Hg2MgI6 (P-4n2) by ML-r2SCAN+rVV10 -> energy of formation -0.60 eV per atom
CaLa3Ni (C2/m) by ML-r²SCAN -> energy of formation -0.08 eV per atom
ZrCu2O3 (Pnna) by ML-r²SCAN -> energy of formation -2.01 eV per atom
ordered In0.9375Ga0.0625N (P-42m) by ML-r2SCAN+rVV10 -> energy of formation -0.15 eV per atom
Ag9CdZn6Al10Ba2 (P-42m) by ML-r²SCAN -> energy of formation -0.14 eV per atom
Al2Sc2Sr (C2/m) by ML-r²SCAN -> energy of formation -0.24 eV per atom
C4H12N6CoO2 (P21/c) by ML-r2SCAN+rVV10 -> energy of formation -0.26 eV per atom
Mo2Ir2O7 (C2/m) by ML-HSE -> energy of formation -1.25 eV per atom
FeZr2ThHf2Ge2 (P3m1) by ML-r²SCAN -> energy of formation -0.47 eV per atom
Sn9Th3HfLa15P7 (Cmmm) by ML-r²SCAN -> energy of formation -1.21 eV per atom
Ga5Ir4Si6 (R3) by ML-r²SCAN -> energy of formation -0.44 eV per atom
Ti6Rh7Al16 (Fm-3m) by ML-r²SCAN -> energy of formation -0.79 eV per atom
FeSc18Si3C7 (P-42m) by ML-r²SCAN -> energy of formation -0.58 eV per atom
La4Sr2As3O2 (I4/mmm) by ML-r²SCAN -> energy of formation -2.09 eV per atom
K2SnTe4Pd3 (R-3m) by ML-r2SCAN+rVV10 -> energy of formation -0.60 eV per atom
Ba18Ca2Fe12Ag3P10 (P2/m) by ML-r²SCAN -> energy of formation -0.57 eV per atom
Sn2Si2O7 (P-1) by ML-r²SCAN -> energy of formation -2.33 eV per atom
Be3Si15Ni2Sb10C10 (F222) by ML-HSEsol -> energy of formation 0.00 eV per atom
C17H14O3S (Pm) by ML-r2SCAN+rVV10 -> energy of formation -0.12 eV per atom
WV2S4 (P-1) by ML-optB86b-vdW -> energy of formation -0.95 eV per atom
La2VTe9Pd3Pt (P3m1) by ML-r2SCAN+rVV10 -> energy of formation -0.79 eV per atom
CrLaSrO4 (I4mm) by ML-r2SCAN+U -> energy of formation -3.19 eV per atom
CaFe2O4-type strontium yttrium oxide by ML-r²SCAN -> energy of formation -3.63 eV per atom
Ga3La10Ge3 (P-62m) by ML-r²SCAN -> energy of formation -0.65 eV per atom